Within ML-r²SCAN+rVV10 with HSE06 band edges, P63/mmc Pt2B(10-10) on Fm-3m GeS(100) (remark: this method failed a lab check) is found to have an electron barrier of 0.68 eV.

Within ML-r²SCAN+rVV10 with HSE06 band edges, Fm-3m Al(100) on Pm-3m SrTiO3(110) (remark: this method failed a lab check) is found to have an electron barrier of 0.08 eV.

Ru₅Si₃(010) [Pbam] on top of calcium tungstate (112) [I4₁/a] was studied in ML-r²SCAN+rVV10 with HSE06 band edges (remark: this method failed a lab check), where its electron barrier equals 1.23 eV.

Within ML-r²SCAN+rVV10 with HSE06 band edges, tungsten monoboride (001) [I4₁/amd] on top of rubidium sulfide (110) [Fm-3m], lattice match 2 (remark: this method failed a lab check) is found to have an electron barrier of 0.69 eV.

Sc₃InN(111) [Pm-3m] on top of CsCuO(110) [Cmcm] was studied in ML-r²SCAN+rVV10 with HSE06 band edges (remark: this method failed a lab check), where its electron barrier equals 1.53 eV.

Within ML-r²SCAN+rVV10 with HSE06 band edges, nickel carbide (11-23) [R-3c] on top of zinc selenide (100) [F-43m] (remark: this method failed a lab check) is found to have an electron barrier of 1.30 eV.

rhodium(110) [Fm-3m] on top of aluminum nitride (10-10) [P6₃mc] was studied in ML-r²SCAN+rVV10 with HSE06 band edges (remark: this method failed a lab check), where its electron barrier equals 3.27 eV.

diiron boride (101) [I4/mcm] on top of zirconium silicate (100) [I4₁/amd] was studied in ML-r²SCAN+rVV10 with HSE06 band edges (remark: this method failed a lab check), where its electron barrier equals 1.91 eV.

vanadium diboride (10-11) [P6/mmm] on top of HgCdTe₂(100) [P-4m2] [zincblende (110)] was studied in ML-r²SCAN+rVV10 with HSE06 band edges (remark: this method failed a lab check), where its electron barrier equals -0.49 eV.

chromium aluminum carbide (0001) [P6₃/mmc] on top of vanadium pentoxide (001) [P2₁/m] was studied in ML-r²SCAN+rVV10 with HSE06 band edges (remark: this method failed a lab check), where its electron barrier equals 0.30 eV.

Within ML-r²SCAN+rVV10 with HSE06 band edges, TiW(111) [Fd-3m] [bcc (111)] on top of tellurium dioxide (110) [P4₁2₁2] (remark: this method failed a lab check) is found to have an electron barrier of 1.71 eV.

silver(111) [Fm-3m] on top of magnesium molybdate (110) [C2/m] was studied in ML-r²SCAN+rVV10 with HSE06 band edges (remark: this method failed a lab check), where its electron barrier equals 1.05 eV.

Within ML-r²SCAN+rVV10 with HSE06 band edges, pentatitanium trisilicide (10-10) [P6₃/mcm] on top of cadmium selenide (110) [F-43m], lattice match 3 (remark: this method failed a lab check) is found to have an electron barrier of -0.32 eV.

Pnnm PtGe2(110) on Fm-3m SrS(100) was studied in ML-r²SCAN+rVV10 with HSE06 band edges (remark: this method failed a lab check), where its electron barrier equals 1.30 eV.

bismuth(01-12) [R-3m] on top of barium zincate (0001) [P3₁21] was studied in ML-r²SCAN+rVV10 with HSE06 band edges (remark: this method failed a lab check), where its electron barrier equals 1.53 eV.

Within ML-r²SCAN+rVV10 with HSE06 band edges, P42/n Zr3Si(110) on R3m MoS2(0001) (remark: this method failed a lab check) is found to have an electron barrier of 0.61 eV.

Pm-3m TmMg(100) on P41212 SiO2(001) was studied in ML-r²SCAN+rVV10 with HSE06 band edges (remark: this method failed a lab check; 4f levels left out), where its electron barrier equals 2.12 eV.

Within ML-r²SCAN+rVV10 with HSE06 band edges, niobium diantimonide (001) [C2/m] on top of CaMgC₂O₆(21-34) [R-3] (remark: this method failed a lab check) is found to have an electron barrier of 2.07 eV.

Within ML-r²SCAN+rVV10 with HSE06 band edges, Fm-3m LaTe(100) on C2/m Al2O3(100) (remark: this method failed a lab check) is found to have an electron barrier of 1.17 eV.

Within ML-r²SCAN+rVV10 with HSE06 band edges, tungsten mononitride (10-10) [P-6m2] on top of molybdenum disulfide (0001) [R3m] (remark: this method failed a lab check) is found to have an electron barrier of 0.76 eV.

Within ML-r²SCAN+rVV10 with HSE06 band edges, silver(111) [Fm-3m] on top of boron suboxide (0001) [R-3m] (remark: this method failed a lab check) is found to have an electron barrier of 0.52 eV.

Within ML-r²SCAN+rVV10 with HSE06 band edges, P63/mmc Zr(0001) on P63mc BeO(11-20) (remark: this method failed a lab check) is found to have an electron barrier of 4.46 eV.

Fm-3m ScB12(100) on P42/mnm GeO2(100) was studied in ML-r²SCAN+rVV10 with HSE06 band edges (remark: this method failed a lab check), where its electron barrier equals -0.01 eV.

Pm-3m Pd3Sn(100) on P3121 Te(10-10), fit 2 was studied in ML-r²SCAN+rVV10 with HSE06 band edges (remark: this method failed a lab check), where its electron barrier equals 0.31 eV.

Within ML-r²SCAN+rVV10 with HSE06 band edges, tantalum disilicide (10-10) [P6₄22] on top of CaHg₂P₂(10-11) [P-3m1], lattice match 3 (remark: this method failed a lab check) is found to have an electron barrier of 0.05 eV.

Within ML-r²SCAN+rVV10 with HSE06 band edges, Fm-3m VH2(111) on P63mc BeO(10-10) (remark: this method failed a lab check) is found to have an electron barrier of 5.21 eV.

lanthanum monosulfide (100) [Fm-3m] on top of calcium selenide (100) [Fm-3m] was studied in ML-r²SCAN+rVV10 with HSE06 band edges (remark: this method failed a lab check), where its electron barrier equals 0.23 eV.

Within ML-r²SCAN+rVV10 with HSE06 band edges, lutetium(0001) [P6₃/mmc] on top of gallium nitride (0001)A [P6₃mc] (remark: this method failed a lab check) is found to have an electron barrier of 1.42 eV.

Within ML-r²SCAN+rVV10 with HSE06 band edges, ruthenium aluminide (100) [Pm-3m] on top of zinc sulfide (110) [F-43m] (remark: this method failed a lab check) is found to have an electron barrier of 1.43 eV.

Cu₃Au(111) [Pm-3m] on top of arsenic telluride (100) [C2/m] was studied in ML-r²SCAN+rVV10 with HSE06 band edges (remark: this method failed a lab check), where its electron barrier equals 0.12 eV.

Within ML-r²SCAN+rVV10 with HSE06 band edges, Ti₂InN(0001) [P6₃/mmc] on top of lanthanum phosphide (100) [Fm-3m] (remark: this method failed a lab check) is found to have an electron barrier of -0.50 eV.

Within ML-r²SCAN+rVV10 with HSE06 band edges, Yb₃Si₅(10-10) [P-62m] on top of zirconia(100) [Pca2₁] (remark: this method failed a lab check) is found to have an electron barrier of 1.14 eV.